Neural-network predictions for known or invented materials (not first-principles results).

Calculations on triclinic C7H11NO4S (space group P-1) with ML-r²SCANh (remark: without LO-TO splitting) yield a highest zone-center phonon of 3344 cm⁻¹. With ML-r²SCAN, we obtain for triclinic Bi4As2P2SO11 (space group P1) a predicted band gap of 2.28 eV.